formula & symmetry & system & method & remark & charge-state transition level (+/0) referenced to the VBM [eV] \\
\hline
CuScSnS₃ & Pnma, #62 & point defect Sc_Sn & ML-DD-RSH-CAM & further charges may be stable & 1.60 \\